ML estimates (not simulated directly)

Calculations on Ca₂NI in R3̄m, #166 with ML-r²SCAN+rVV10 yield a DOS effective mass m_d* of the conduction band of 1.34 m₀.